Estimated by a model fitted to DFT

surrogate HSE06 run on low quartz (SiO2), Te on O's site next to interstitial H finished: complex binding energy with E_F at the conduction band's bottom = 0.59 eV
estimated HSE06 run on Hf0.5Zr0.5O2 in hafnia's polar orthorhombic form, with Hf and Zr in alternate (001) planes, C_Zr substitution next to silicon at a hafnium site finished: pair binding energy at total charge -6 = 0.12 eV
ML-HSE06 run on hexagonal La2O3, C-on-La substitution immediately neighbouring interstitial Li finished: binding energy (positive if they attract) (C_La(-4) + Li_i(+1) → C_La–Li_i(-3)) = 1.63 eV
ML-estimated HSE06 run on InGaZnO4 (P2/m), S occupying one O site paired with La on the Zn sublattice at nearest-neighbour distance, an ordered alloy finished: binding energy (positive if they attract) (La_Zn(+1) + S_O(+2) → La_Zn–S_O(+3)) = -0.44 eV
estimated HSE06 run on cubic ZnS, complex of a Ca_Zn substitution and Mg on the Zn site finished: binding energy (positive if they attract) (Fermi level at mid-gap) = 0.02 eV
estimated HSE06 run on beta-Ga2O3 (C2/m), single Mn interstitial paired with Zn occupying one Ga site at nearest-neighbour distance finished: pair binding energy at total charge +2 = 1.83 eV
surrogate HSE06 run on Si2N2O (Cmc21), complex of a vacancy left by a missing O atom and the In_Si substitutional defect at nearest-neighbour separation finished: binding energy of the complex formed via In_Si(-1) + v_O(0) → In_Si–v_O(-1) = 1.3 eV
ML-HSE06 run on quartz-type GeO2, P_Ge substitution beside Ca in place of one Ge atom finished: binding energy in the neutral charge state = 4.86 eV
estimated HSE06 run on wurtzite GaN, interstitial Ga next to interstitial Ga finished: complex binding energy for total charge +2 = 0.58 eV
estimated DFT-HSE06 run on carbon (C) (Fd-3m, No. 227), substitutional vanadium impurity complexed with a substitutional Au impurity finished: complex binding energy ((Au_C-vanadium_C)^{•} formed from Au_C^{×} + vanadium_C^{•}, positive if bound) = 3.34 eV
ML-estimated HSE06 run on sapphire (Al2O3), Al substituting for O next to an extra, interstitial O atom finished: binding energy for Al_O(+1) + O_i(0) → Al_O–O_i(+1) = 5.11 eV
ML-HSE06 run on periclase (MgO), complex of a single As atom replacing Mg and Ga on the Mg sublattice at nearest-neighbour separation finished: binding energy (positive if they attract) (As_Mg(-1) + Ga_Mg(0) → As_Mg–Ga_Mg(-1)) = 1.01 eV
ML-estimated HSE06 run on monoclinic HfO2 (P21/c), nearest-neighbour pair of a single Ti atom replacing Hf and one Cu atom in an interstitial position finished: complex binding energy for total charge +2 = 0.39 eV
ML-predicted HSE06 run on bixbyite In2O3, nearest-neighbor pair of a Fe_i interstitial and Si replacing an O atom finished: association energy for Si_O(+1) + Fe_i(+1) → Si_O–Fe_i(+2) = 1.22 eV
ML-predicted HSE06 run on monoclinic ZrO2 (P21/c), Hf_Zr-Na_Zr complex finished: binding energy of the complex formed via Hf_Zr(0) + Na_Zr(-1) → Hf_Zr–Na_Zr(-1) = 0.01 eV
ML-estimated HSE06 run on ZB InP, nearest-neighbor pair of tantalum substituting for indium and a chlorine atom occupying a phosphorus site finished: binding energy with pair and constituents neutral = 0.72 eV